Q: What does ML-HSE06 hybrid DFT give for K2Se2 [P63/mmc]?
A: The rigidity modulus is 8 GPa.

Q: What does ML-r2SCAN+rVV10 give for WNb3Te4Se4 [P3m1, trigonal]?
A: The compression modulus is 41 GPa.

Task: estimate the ML-r2SCAN+rVV10 with HSE06 band edges result for a KNdTe2 (10-11)/magnesium heptaboride (001) junction, lattice match 2 (remark: 4f levels left out).
Answer: valence band discontinuity ΔE_v (positive if higher in KNdTe2) 0.2 eV

Task: estimate the ML-r2SCAN+rVV10 result for GaTe6TlB2 [P6/mmm].
Answer: compression modulus 25 GPa

Task: estimate the ML-r2SCAN+rVV10 result for bilayer CdPSe3 (remark: this method failed a lab check).
Answer: W_sep 0.25 J m-2

Q: What does ML-r2SCAN meta-GGA give for Ta3Sn on GaN(000-1)?
A: The areal energy density of the interface is 0.4 J m-2.

Q: What does ML-r2SCAN meta-GGA give for YLu2Ni3P3 [P-42m]?
A: The free-carrier plasma frequency is 2.6 eV.

Task: estimate the ML-r2SCAN meta-GGA result for Ni6Zn2CN [P4/mmm, tetragonal].
Answer: compression modulus 217 GPa